Surrogate-model predictions

estimated r2SCAN predicts that the Co interstitial with charge +1 in SiGe (ordered zinc-blende) has an energy barrier for diffusion (excluding formation) of 0.61 eV.